# Surrogate-model predictions for materials that may not exist (not calculations)

At the ML-r²SCAN+rVV10 level, InBi3Se6 in R3m shows a bulk modulus of 35.6 GPa.

According to ML-DFT-r2SCAN, Mn2Ga6P in P21212 has a plasma frequency of 2.41 eV.

According to ML-DFT-r2SCAN, Sc12As3Pd15Au10 in Pnma has a predicted band gap of 0.00 eV.

At the ML-r²SCAN+rVV10 level, a (100) slab of Y4Se5O in C2/m shows an ionization potential of 5.45 eV.

According to ML-HSE06 with spin–orbit coupling, In0.75Al0.25P/InAs0.125P0.875 on InP(001) (remark: this method failed a lab check) has a hole barrier from the first layer into the second of -0.13 eV.

At the ML-HSE06 with spin–orbit coupling level, GaAs0.875P0.125/In0.875Ga0.125P on GaSb(001) (remark: this method failed a lab check) shows a hole barrier from the first layer into the second of 0.49 eV.

At the ML-DFT-r2SCAN level, a (11-2) slab of Gd8MnCr7As2O29 in P-1 shows an ionization potential of 5.01 eV.

At the ML-r²SCAN and r²SCAN+rVV10 level, ordered ZnS0.5Se0.5 in R3m shows a static dielectric constant of 8.9.

At the ML-RPBE level, a (001) slab of Ni2Cu10AgAu11 in P4/mmm shows an adsorption energy of OOH by RPBE of 4.34 eV.

At the ML-HSE06 on a learned potential's paths level, migration of the selenium interstitial in RaZn8Te7Se2 in P63/mmc (path: the easiest) shows a migration barrier of 0.64 eV.

At the ML-DFT-r2SCAN level, the (231) surface of La5CTe4 in I4/m shows a surface energy of 0.49 J/m2.

At the ML-DFT-r2SCAN level, ZrO2 covered by Pt3La, interfacial oxygen 7 nm⁻² (remark: a learned potential made the glass) shows a unrelaxed work of separation of 3.32 J/m².